Q: What does ML-r²SCAN give for tetragonal F21Hg2Rb4Re3 (I41/a)?
A: The electron effective mass is 10.2 mₑ.

Q: What does ML-r2SCAN+rVV10 give for C18H8S6 (P21/c)?
A: The electron effective mass is 4.4 mₑ.

Task: estimate the ML-r²SCAN result for β-mercuric chromate.
Answer: electron effective mass 1.74 mₑ

Q: What does ML-r2SCAN+rVV10 give for triclinic H7N5O6Ti5 (P-1)?
A: The electron effective mass is 3.3 mₑ.